Machine-learning estimates, not calculations

Calculations on Co interstitial [+1] in SiC (space group P63mc) (4H) with estimated r2SCAN yield a migration barrier of 2.19 eV.
Calculations on diffusing Se interstitials with charge 0 in HfO2 (space group Pca21) (polar orthorhombic) with ML-estimated r2SCAN yield a migration enthalpy of 1.07 eV.